Estimates for ideal, clean interfaces

Compound; Theory; Remark; Ideal work of separation [J/m²]
P63/mcm Ti5Si3(0001) on P-3m1 PtSe2(0001); ML-estimated r2SCAN+rVV10; -; 2.19
P4/mbm Hf3Si2(100) on Pnnm RuSb2(010); ML-estimated r2SCAN+rVV10; this method failed a lab check: work of separation; 2.33